Values estimated by a neural network for possibly hypothetical materials (not simulated directly):

With ML-DFT-r2SCAN, we obtain for CrRh3As4 (space group Pm) a K of 138 GPa.
Calculations on Sr2Y2Ge2O (space group I4/mmm) with ML-DFT-r2SCAN yield a K of 59 GPa.
With ML-DFT-r2SCAN, we obtain for MgAl2 (space group P-3m1) a K of 68 GPa.
Calculations on Ho8CoIn3 (space group Ama2) with ML-DFT-r2SCAN yield a K of 56 GPa.
Calculations on BaSr2HfWO10 (space group F222) with ML-DFT-r2SCAN yield a K of 86 GPa.
With ML-DFT-r2SCAN, we obtain for In2Ni3S (space group R-3m) a K of 118 GPa.
Calculations on AgTaTeO6 (space group P-4m2) with ML-DFT-r2SCAN yield a K of 121 GPa.
Calculations on TbCu2LaO4 (space group P-3m1) with ML-DFT-r2SCAN yield a K of 111 GPa.